Q: What does ML-r2SCAN give for CsKAlGaH$_8$ (Fd$\bar{3}$)?
A: The electron effective mass is 0.53 electron masses.